Estimated by a model fitted to DFT

| Formula | Theory | Remark | Ideal work of separation (W_sep) [J m-2] |
|---|---|---|---|
| monoclinic InTaO4(110) grown on hexagonal AlN(10-10) | surrogate r²SCAN+rVV10 | - | 2.1 |
| rhombohedral HgIn(10-14) grown on tetragonal Cr5B3(112) | surrogate r²SCAN+rVV10 | - | 2.7 |
| P4/mmm CoPt(100) on P63mc AlN(10-10) | surrogate r²SCAN+rVV10 | this method failed a lab check: work of separation | 2.1 |
| orthorhombic Pd3S(001) grown on zircon-type HfSiO4(101) | surrogate r²SCAN+rVV10 | this method failed a lab check: work of separation | 1.3 |
| C2/m CuAl(001) on I41/a BaWO4(001) | surrogate r²SCAN+rVV10 | this method failed a lab check: work of separation | 0.9 |
| tetragonal Si3Ge(112) [diamond structure (110)] grown on orthorhombic ZrGeTe4(010) | surrogate r²SCAN+rVV10 | - | 0.8 |
| hexagonal TiB2(10-11) grown on cubic YPt3(110) | surrogate r²SCAN+rVV10 | - | 4.3 |
| tetragonal CaMoO4(101) grown on tetragonal Sr2ZnN2(110) | surrogate r²SCAN+rVV10 | - | 1.3 |
| tetragonal Tb2O2Te(103) grown on pyrite-type PtAs2(110) | surrogate r²SCAN+rVV10 | - | 0.9 |
| cubic Ca(111) grown on hexagonal Ti2InN(0001) | surrogate r²SCAN+rVV10 | - | 2.2 |
| Fm-3m NiSi2(110) on Fd-3m YIr2(111) | surrogate r²SCAN+rVV10 | - | 3.4 |
| cubic LaCd(100) grown on cubic Fe4N(111) | surrogate r²SCAN+rVV10 | - | 3 |
| Pnma Co2Si(101) on Cmmm Ta5B6(010) | surrogate r²SCAN+rVV10 | - | 6.1 |
| tetragonal PtS(001) grown on orthorhombic CsCuO(100) | surrogate r²SCAN+rVV10 | - | 0.7 |
| Pm-3m ScAl3(100) on P63/mmc Ru(0001) | surrogate r²SCAN+rVV10 | - | 4.3 |
| ferroelectric orthorhombic HfO2(210) grown on monoclinic HfZrO4(102) [ferroelectric hafnia (210)] | surrogate r²SCAN+rVV10 | - | 3.3 |